Surrogate-model predictions

compound; symmetry; system; theory; binding energy (positive if they attract) (Ag_Si(-2) + P_Si(+1) → Ag_Si–P_Si(-1)) [eV]
diamond cubic Si; Fd-3m; Ag_Si-P_Si associate; ML-estimated HSE06; 1.43